Estimates for ideal, clean interfaces

| crystal | method | remark | interfacial work of separation [J m-2] |
|---|---|---|---|
| Fm-3m SrTe(100) on Cmcm Gd3NbO7(010) | ML-predicted r2SCAN+rVV10 | - | 0.57 |
| RuSi (110) covered by Ir (110) | ML-predicted r2SCAN+rVV10 | this method failed a lab check: work of separation | 5 |
| PbO (100) covered by hexagonal NbN (10-10) | ML-predicted r2SCAN+rVV10 | this method failed a lab check: work of separation | 0.54 |
| NaTlO2 (10-14) covered by KMgH3 (110) | ML-predicted r2SCAN+rVV10 | - | 0.79 |